Estimates, from a fitted model

For each compound: ML-estimated high-frequency permittivity; ML-estimated thermal expansion coefficient [×10⁻⁶ K⁻¹]; ML-estimated bulk modulus [GPa]
CaCl₁₂V₂ 3.86 28.0 11.8
Mg₀.₂₅Co₀.₇₅F₂ [P4₂/mnm] 2.13 11.9 100
Mg₁.₀₂Co₀.₀₅Ga₁.₉₄O₄ 3.26 7.1 188
Cr₂Pb₄S₁₁ 9.3 17.3 31.6
Al₀.₆₄In₀.₁₂₈₇Zn₀.₀₀₁₃Ga₀.₂₃N 4.56 4.4 186
KCa₂Ta₃Se₁₀ 8.1 16.1 32.2
Te₇Pb₄O₁₈ 4.78 17.1 35.1
Ge12H2O25 3.06 6.5 92
MnH₈MoO₈ 3.04 19.0 37.6
Sm(AlO₂)₃ [C2] 3.24 7.6 157
Ba₂CeO₄ 4.15 10.4 86
Co(SH)₂ 5.1 16.6 28.7
Pb₀.₀₄Sn₀.₉₆Br₄ 3.56 30.4 7.8
CsRb₂P 6.0 38.3 16.1
Cd₀.₅Be₀.₅Se 5.9 7.6 70
ZnRh₂Se₄ 11.3 9.3 95